Estimates for ideal, clean interfaces

[surrogate r2SCAN+rVV10] Pm-3m ZrRh3(111) on Fm-3m Rh(111): work of separation per unit area = 5.25 J m⁻²
[surrogate r2SCAN+rVV10] I-42d CdGeAs2(100) on Pnma CuSbS2(001): work of separation per unit area = 0.66 J m⁻²
[surrogate r2SCAN+rVV10] P63mc ZnS(0001)A [4H polytype] on P63mc GaN(0001)B: work of separation per unit area = 1.14 J m⁻²
[surrogate r2SCAN+rVV10] P63/mmc Ti(0001) on Pm-3m LuMg(111): work of separation per unit area = 2.82 J m⁻²
[surrogate r2SCAN+rVV10] P6/mmm AlB2(10-12) on P4/mmm NbRu(110): work of separation per unit area = 4.25 J m⁻²
[surrogate r2SCAN+rVV10] Pm-3m HoTl(110) on Ibam Ti6Ge5(110): work of separation per unit area = 2.38 J m⁻²
[surrogate r2SCAN+rVV10] P63/mmc TiSe(10-10) on P21/m NbSe3(001): work of separation per unit area = 0.88 J m⁻²
[surrogate r2SCAN+rVV10] C2/m Pt3Si(10-1) on F-43m GaAs(110) (remark: this method failed a lab check: work of separation): work of separation per unit area = 1.82 J m⁻²
[surrogate r2SCAN+rVV10] I4/mmm TaNi2(110) on Cmcm Nb2B3(010): work of separation per unit area = 4.4 J m⁻²
[surrogate r2SCAN+rVV10] Fm-3m Rh2P(110) on Pm-3m VIr3(100): work of separation per unit area = 4.92 J m⁻²
[surrogate r2SCAN+rVV10] Pbcn V2C(110) on P2/c InTaO4(010) (remark: this method failed a lab check: work of separation): work of separation per unit area = 3.1 J m⁻²
[surrogate r2SCAN+rVV10] R-3m PtCoO2(11-20) on Ccce AuSn4(010): work of separation per unit area = 1.73 J m⁻²
[surrogate r2SCAN+rVV10] P4/mmm MnPd(101) on I4/mmm NbGa3(112): work of separation per unit area = 2.97 J m⁻²
[surrogate r2SCAN+rVV10] Sb(0001) on TaB(111) (remark: this method has passed no lab check, and failed one on pairs that react): interface separation energy = 1.48 J m⁻²
[surrogate r2SCAN+rVV10] P4/mmm BaNb4O6(001) on I4/mcm CuAl2(110): work of separation per unit area = 1.3 J m⁻²
[surrogate r2SCAN+rVV10] I4/mmm Pt2Si(100) on Pm-3m NiAl(110): work of separation per unit area = 3.48 J m⁻²
[surrogate r2SCAN+rVV10] I41md TaP(001) on I-42d AgGaSe2(110) (remark: this method failed a lab check: work of separation): work of separation per unit area = 2.62 J m⁻²
[surrogate r2SCAN+rVV10] P-3m1 HfTe2(0001) on R-3m RbTmO2(10-14) (remark: this method failed a lab check: work of separation): work of separation per unit area = 0.39 J m⁻²
[surrogate r2SCAN+rVV10] C2/m Ni3Sn4(001) on R-3m Ti8C5(01-12): work of separation per unit area = 2.39 J m⁻²
[surrogate r2SCAN+rVV10] R-3 CaPtF6(11-20) on I-42d SiO2(101): work of separation per unit area = 1.29 J m⁻²
[surrogate r2SCAN+rVV10] P63/mmc Zr2N2S(0001) on Pna21 ZnCl2(100): work of separation per unit area = 1.06 J m⁻²
[surrogate r2SCAN+rVV10] P63/mmc AlTi4N3(0001) on F-43m CdSe(100) (remark: this method failed a lab check: work of separation): work of separation per unit area = 2.75 J m⁻²
[surrogate r2SCAN+rVV10] Fm-3m VH2(111) on R-3m Bi(0001): work of separation per unit area = 0.6 J m⁻²
[surrogate r2SCAN+rVV10] Pm-3m RuAl(110) on Pnnm Zr2Se(100): work of separation per unit area = 2.6 J m⁻²
[surrogate r2SCAN+rVV10] P42/nmc HfO2(100) on I4/mmm KrF2(101): work of separation per unit area = 1.1 J m⁻²
[surrogate r2SCAN+rVV10] P6/mmm YB2(11-20) on Pbam Ca2SnO4(101) (remark: this method failed a lab check: work of separation): work of separation per unit area = 1.78 J m⁻²
[surrogate r2SCAN+rVV10] P4/mbm Hf3Si2(110) on Pnma SrV2O6(001) (remark: this method failed a lab check: work of separation): work of separation per unit area = 3.34 J m⁻²
[surrogate r2SCAN+rVV10] Pm-3m ScPd3(110) on P41212 SiO2(100) (remark: this method failed a lab check: work of separation): work of separation per unit area = 2.63 J m⁻²
[surrogate r2SCAN+rVV10] CoAl(110) on Ti-ended Ti2SnC(0001) (remark: this method has passed no lab check, and failed one on pairs that react): interface separation energy = 4.66 J m⁻²
[surrogate r2SCAN+rVV10] R3m MoS2(0001) on R-3m RbLaO2(0001): work of separation per unit area = 0.29 J m⁻²
[surrogate r2SCAN+rVV10] P63/mmc Lu(10-10) on P-6m2 WC(10-10): work of separation per unit area = 4.36 J m⁻²
[surrogate r2SCAN+rVV10] Mo(110) on LaB6(111) (calcium hexaboride structure) (remark: this method has passed no lab check, and failed one on pairs that react): interface separation energy = 3.34 J m⁻²